A fitted model's guesses for real and hypothetical materials:

Calculations on the (010) face of orthorhombic Sr2TmBiSe5 (space group Cmc21) (from the bulk band edges) with ML-r2SCAN+rVV10 (remark: 4f levels left out) yield an ionization energy of 5.91 eV.
Calculations on orthorhombic SmTeGeBr7 (space group P2221) with ML-r2SCAN+rVV10 (remark: 4f levels left out) yield a predicted band gap of 1.81 eV.
Calculations on Si8As31Se61 glass with ML-r2SCAN+rVV10 (remark: a learned potential made the glass) yield a density of 4.11 g/cm³.
Calculations on an IrTe2 contact to monolayer GaS with ML-r2SCAN+rVV10 with HSE06 band edges (remark: this method failed a lab check) yield an electron barrier of 1.30 eV.
With ML-r2SCAN+rVV10 with HSE06 band edges, we obtain for P42/mnm MgSb2O6(100) with a C2/c Cu6Sn5(110) overlayer (remark: this method failed a lab check) an electron barrier of 0.02 eV.
With ML-r2SCAN and r2SCAN+rVV10, we obtain for orthorhombic RbInO2 (space group Pbca) a static permittivity of 9.8.
Calculations on monoclinic V3MnNi (space group C2/m) with ML-DFT (r2SCAN) yield a predicted band gap of 0.00 eV.
Calculations on the (0001) surface of SrYZn2Ga2 (space group P-3m1) with ML-DFT (r2SCAN) yield a work function of 1.97 eV.
With ML-r2SCAN+rVV10, we obtain for a film of Fd-3m LaRh2(110) on P42/mnm ZnF2(100) (remark: this method failed a lab check) a work of separation of 1.99 J/m².
Calculations on the interface between AgMg(110) and SnO2-terminated cubic perovskite-structured BaSnO3(001) with ML-r2SCAN+rVV10 (remark: this method failed a lab check) yield a work of separation of 1.83 J/m².
Calculations on amorphous Sc0.9Ge0.1O1.55/monolayer MoS2 with ML-r2SCAN with hybrid band edges (remark: a learned potential made the glass; this method failed a lab check) yield an electron barrier of 2.68 eV.
With ML-DFT (r2SCAN), we obtain for a dilute Si impurity in hexagonal Zr (space group P6/mmm) a heat of solution from its element of -0.95 eV.